Estimated by a model fitted to DFT

Q: What does estimated r2SCAN give for the interstitial Hf atom [+1] in CaF2 (fluorite-type)?
A: The migration barrier is 2.02 eV.

Task: estimate the estimated HSE06 result for Hf on Ge's site next to Nb on Ge's site in alpha-quartz GeO2 (P3121).
Answer: association energy for Hf_Ge(0) + Nb_Ge(0) → Hf_Ge–Nb_Ge(0) 0.27 eV

Q: What does ML-predicted HSE06 give for one Nb atom in place of a host Ga atom as a nearest neighbour of one Ta atom in place of a host Ga atom in zinc-blende GaP (remark: shallow levels aren't counted)?
A: The +1/0 level below the conduction band minimum is 0.92 eV.

Q: What does ML-estimated HSE06 give for migration of the vanadium interstitial in zincblende gallium antimonide (3+ charge state)?
A: The migration barrier is 1.24 eV.

Task: estimate the surrogate HSE06 result for a Si_Al substitution paired with a Mn interstitial in alpha-Al2O3.
Answer: binding energy (positive if they attract) (Si_Al(-2) + Mn_i(-1) → Si_Al–Mn_i(-3)) 1.52 eV

Q: What does estimated HSE06 give for Al on Hf's site next to As on Hf's site in monoclinic HfO2 (P21/c)?
A: The binding energy (positive if they attract) (Fermi level at the host's own trapped hole's level) is 0.39 eV.

Q: What does ML-estimated HSE06 give for Mo at a Ga site next to a Li interstitial in zinc-blende GaAs?
A: The binding energy, neutral complex from neutral partners is 0.74 eV.

Task: estimate the ML-estimated HSE06 result for the Mn_i defect with the Al_In substitutional defect as its nearest neighbour in zinc-blende InP (F-43m) (remark: shallow levels aren't counted).
Answer: +2/+1 level, VBM-referenced 0.48 eV

Q: What does ML-predicted HSE06 give for the Li_Ga substitutional defect as a nearest neighbour of interstitial N in wurtzite GaN (P63mc)?
A: The binding energy with the Fermi level at mid-gap is 2.26 eV.

Task: estimate the estimated HSE06 result for the As_O-Ti_i pair in tetragonal SrTiO3.
Answer: binding energy for As_O(-1) + Ti_i(+2) → As_O–Ti_i(+1) 0.49 eV

Q: What does surrogate HSE06 give for Mn substituting for Zr as a nearest neighbour of the Si-on-Zr substitution in Hf0.5Zr0.5O2 in hafnia's polar orthorhombic form, with Hf and Zr in alternate (001) planes?
A: The energy lowering upon pairing, Mn_Zr(-3) + Si_Zr(0) → Mn_Zr–Si_Zr(-3) is 0.53 eV.

Task: estimate the surrogate HSE06 result for Be on La's site next to P on O's site in hexagonal La2O3 (P-3m1).
Answer: charge-neutral pair binding energy 3.26 eV

Task: estimate the ML-r2SCAN result for interstitial Fe, q = +1 in ZnO (P63mc) (wurtzite).
Answer: migration barrier 0.46 eV

Q: What does ML-HSE06 give for a single N interstitial adjacent to In substituting for Si in zinc-blende SiGe (an ordered alloy) (remark: shallow levels aren't counted)?
A: The transition level for -1/-2 relative to the VBM is 1.01 eV.

Task: estimate the estimated HSE06 result for interstitial Cu next to interstitial N in monoclinic ZrO2 (P21/c).
Answer: association energy for Cu_i(+1) + N_i(0) → Cu_i–N_i(+1) 0.76 eV

Q: What does ML-predicted HSE06 give for boron in place of one germanium atom next to chlorine in place of one germanium atom in diamond-cubic Ge (Fd-3m)?
A: The pair binding energy at total charge +2 is 0.73 eV.